Compound; Symmetry; Case; Theory; Remark; Result
amorphous Al0.79Ir0.21 (2.382 g/cm3); -; -; ML-r2SCAN+rVV10; a learned potential made the glass; modulus of elasticity 137 GPa
GeO2/GaN stack; -; -; ML-r2SCAN with hybrid band edges; "a learned potential made the glass; this method failed a lab check"; ΔEc (GeO2 minus GaN) 0.94 eV
Hf5Sn3/AlGaAs2(001) contact; -; -; ML-r2SCAN with HSE06 band edges; this method failed a lab check; Ec − EF at the interface 0.84 eV
CsPb(CO3)F; P-6m2; -; ML-r²SCAN; -; mh* 1.10 m0
AgBiO2; I-42d; -; ML-r²SCAN; -; heat of formation -0.70 eV/atom
BeAl3Sb3S; Pmn21; -; ML-HSEsol; -; estimated energy band gap 1.45 eV
Rb6YSb3; R-3m; temperature: 300; ML-r²SCAN; -; r2SCAN-BTE orientationally averaged lattice thermal conductivity at 300 K in the isotopically pure limit 0.36 W m⁻¹ K⁻¹
amorphous 83.7SiO2·9.9Al2O3·6.4Y2O3; -; -; an ML model of a learned potential; -; density 2.57 g/cm³
CaY2Sc10O19; C2; Ca_{i} diffusion, ion charge: 2, path: the easiest; ML-HSE06 on a learned potential's paths; -; barrier height for migration 1.21 eV
amorphous Ga21Si79; -; -; ML-r2SCAN+rVV10; a learned potential made the glass; formation energy per atom 0.17 eV/atom
CaSnO3; Pnma; V on Sn's site; ML-r2SCAN with HSE06 band edges; further charges may be stable; trap level Et − Ev (0/-) 3.62 eV
Ta12Mn2Zn9Fe4C9; P21/m; -; ML-r²SCAN; -; ωp 1.91 eV